README: all listed values are machine-learned estimates of what the stated method would give and should not be cited as calculations or measurements. Some random noise has been added.

The table lists the surrogate r2SCAN interfacial segregation energy (energy at the preferred interface site, taking the semiconductor interior as zero) for one N atom in place of a host Ge atom at the junction of Os and Ge(001) (remark: an idealized interface) as -2.1 eV.
System: an extra Al atom between lattice sites sitting between the Ca film and the Ge(001) surface (remark: an idealized interface); functional: surrogate r2SCAN; dopant segregation energy (best interface site relative to the semiconductor interior, negative if the interface is preferred): -3.48 eV.
Next is the nearest-neighbour configuration of an extra Cu atom between lattice sites and substitutional O in germanium, where surrogate HSE06 puts the defect binding energy (pair and separate parts all uncharged, positive means bound) at about 1.97 eV.
Turning to one Ta atom in an interstitial position sitting between the Zr2Si film and the Si(111) surface (remark: an idealized interface), the surrogate r2SCAN segregation energy (best interface site versus semiconductor bulk, negative values favour pile-up) amounts to -2.4 eV.
When the Ag interstitial bound to a cluster of two Si substituted next to a vacancy in Ge (Fd-3m) is treated with surrogate HSE06, the interstitial trapping energy (energy before capture minus energy after, neutral charge states throughout) is 3.8 eV.
The pair binding energy (neutral charge states, negative if unbound) that surrogate HSE06 assigns to SiGe, ordered as zinc blende (the real alloy is random) in which the V_Ge defect has captured an interstitial Zr atom is about 2.3 eV.
Method: surrogate HSE06; property: incremental binding energy (separate cluster and interstitial minus the combined complex, all neutral); structure: the defect in germanium made by adding the H interstitial to the Al3V complex; value: 1.98 eV.
